Surrogate-model predictions

- Pd(111) on top of NiSi₂(110): ML-predicted r²SCAN+rVV10 (remark: this method has passed no lab check, and failed one on pairs that react) W_sep 4.07 J/m^2
- CsS(010) with a LaZn(100) overlayer: ML-predicted r²SCAN+rVV10 (remark: this method failed a lab check: work of separation) W_sep 1.53 J/m^2
- ZrH₂(101) with a LaRu₂(100) overlayer: ML-predicted r²SCAN+rVV10 W_sep 2.49 J/m^2
- TbZn(110) with a HfC(100) overlayer: ML-predicted r²SCAN+rVV10 W_sep 2.25 J/m^2
- CdGeAs₂(110) with an InP(110) overlayer: ML-predicted r²SCAN+rVV10 W_sep 1.51 J/m^2
- Ag(110) with a ZrB₂(0001) overlayer: ML-predicted r²SCAN+rVV10 W_sep 2.87 J/m^2
- Pnma Co2Si(001) on I-42d SiO2(001): ML-predicted r²SCAN+rVV10 (remark: this method failed a lab check: work of separation) W_sep 1.86 J/m^2
- P6/mmm YB2(11-20) on I-42m Zr3GeO8(101): ML-predicted r²SCAN+rVV10 (remark: this method failed a lab check: work of separation) W_sep 2.79 J/m^2
- RbErS₂(101̄4) with a Mo₃B₂(201) overlayer: ML-predicted r²SCAN+rVV10 (remark: this method failed a lab check: work of separation) W_sep 1.29 J/m^2
- BaMg₂Sb₂(101̄1) with a Be(101̄0) overlayer: ML-predicted r²SCAN+rVV10 (remark: this method failed a lab check: work of separation) W_sep 0.95 J/m^2
- hexagonal GaN(112̄0) with a hexagonal MoS₂(0001) overlayer: ML-predicted r²SCAN+rVV10 W_sep 0.34 J/m^2
- Y₂O₃(110) with a TiSi₂(021) [Cmcm] overlayer: ML-predicted r²SCAN+rVV10 (remark: this method failed a lab check: work of separation) W_sep 1.51 J/m^2